Surrogate-model predictions

cubic CoGa (110) on top of tetragonal Zr9S2 (101) | ML-estimated r2SCAN+rVV10 | work of separation (WoS) 3.3 J/m²
cubic TmIn3 (110) on top of cubic Rh (100) | ML-estimated r2SCAN+rVV10 | work of separation (WoS) 3.7 J/m²
orthorhombic Bi2TeO6 (010) on top of tetragonal SnO (001) | ML-estimated r2SCAN+rVV10 | work of separation (WoS) 1.4 J/m²
tetragonal Pt2Si (101) on top of tetragonal TaO2 (100) | ML-estimated r2SCAN+rVV10 | work of separation (WoS) 1 J/m²
Pnma TiSi(110) on Im-3m Nb(110) | ML-estimated r2SCAN+rVV10 | work of separation (WoS) 3.6 J/m²
monoclinic Nb2Se (100) on top of cubic Nb (110) | ML-estimated r2SCAN+rVV10 | work of separation (WoS) 3.3 J/m²
hexagonal Ru (10-11) on top of orthorhombic PdSi (111) | ML-estimated r2SCAN+rVV10 | work of separation (WoS) 4.5 J/m²
cubic TiRu (111) on top of tetragonal In (101) | ML-estimated r2SCAN+rVV10 | work of separation (WoS) 3.3 J/m²
Cmcm ZrSi2(021) on Pnma BaBr2(100) | ML-estimated r2SCAN+rVV10 (remark: this method failed a lab check: work of separation) | work of separation (WoS) 0.4 J/m²
Cmcm Nb2B3(010) on Cmc21 Si2N2O(110) | ML-estimated r2SCAN+rVV10 (remark: this method failed a lab check: work of separation) | work of separation (WoS) 2.6 J/m²
Pd(001) on Cu2O(111) (cuprite structure) | ML-estimated r2SCAN+rVV10 (remark: this method failed a lab check: a work of adhesion's change between two substrates) | interfacial cleavage energy 2.2 J/m²
cubic YH2 (111) on top of cubic ZrRu (100) | ML-estimated r2SCAN+rVV10 | work of separation (WoS) 3.3 J/m²
hexagonal MgB2 (10-11) on top of tetragonal GeO2 (101) | ML-estimated r2SCAN+rVV10 (remark: this method failed a lab check: work of separation) | work of separation (WoS) 2.8 J/m²
tetragonal V3B2 (201) on top of cubic CuS2 (110) | ML-estimated r2SCAN+rVV10 | work of separation (WoS) 3.7 J/m²
tetragonal LaOBr (001) on top of cubic Ag2O (100) | ML-estimated r2SCAN+rVV10 | work of separation (WoS) 0.7 J/m²
Fd-3m LaRu2(111) on Fm-3m CaS(100) | ML-estimated r2SCAN+rVV10 (remark: this method failed a lab check: work of separation) | work of separation (WoS) 1 J/m²
P6/mmm TiB2(10-12) on P4/mmm MnGa(001) | ML-estimated r2SCAN+rVV10 | work of separation (WoS) 4.6 J/m²
monoclinic Pd5B2 (100) on top of monoclinic Ni3Sn4 (100) | ML-estimated r2SCAN+rVV10 | work of separation (WoS) 3.5 J/m²
cubic TiN (100) on top of tetragonal HfH2 (112) | ML-estimated r2SCAN+rVV10 | work of separation (WoS) 2.1 J/m²
Pm-3m ScAl3(100) on Pnnm FeSe2(101) | ML-estimated r2SCAN+rVV10 (remark: this method failed a lab check: work of separation) | work of separation (WoS) 2.1 J/m²
P63/mmc Ti2AlC(0001) on Pnma YCuS2(001) | ML-estimated r2SCAN+rVV10 (remark: this method failed a lab check: work of separation) | work of separation (WoS) 2.4 J/m²
cubic Fe3Al (100) on top of trigonal BaMg2Bi2 (0001) | ML-estimated r2SCAN+rVV10 (remark: this method failed a lab check: work of separation) | work of separation (WoS) 1.5 J/m²
cubic Cu (100) on top of tetragonal BiOCl (001) | ML-estimated r2SCAN+rVV10 (remark: this method failed a lab check: work of separation) | work of separation (WoS) 0.5 J/m²
orthorhombic MoGe2 (001) on top of tetragonal IrO2 (100) | ML-estimated r2SCAN+rVV10 | work of separation (WoS) 3.2 J/m²